BP(001) covered by NbN | ML-DFT-r2SCAN | interfacial energy: 0.44 J/m²
single-layer WS2–amorphous Ba0.7La0.3O1.15 interface | ML-r2SCAN with hybrid band edges (remark: a learned potential made the glass; this method failed a lab check) | conduction band offset of Ba0.7La0.3O1.15 with respect to WS2: 2.79 eV
RbTlAuVTe4 (Cc) | ML-r2SCAN+rVV10 | formation energy per atom: -0.49 eV atom⁻¹
Sb2OSeTe (No. 12) | ML-r2SCAN+rVV10 (remark: without LO-TO splitting) | highest optical phonon frequency at Γ: 572 1/cm